Surrogate-model predictions

We ran ML-DFT-HSE06 on Ru migration by the vacancy mechanism in SiC (P63mc) (4H, on Si's site, paired with a vacancy of Si, charge +2) and found that its migration barrier is 6.18 eV. We ran surrogate DFT-r2SCAN on Al hopping between interstitial positions in monoclinic ZrO<sub>2</sub> (triply positive) and found that its migration barrier is 2.21 eV.